# Properties predicted by machine learning for possibly hypothetical materials

We ran ML-DFT (r2SCAN) on a NbGe$_2$/ZnO (000$\bar{1}$) Schottky junction and found that its interface energy is 1.12 J/m².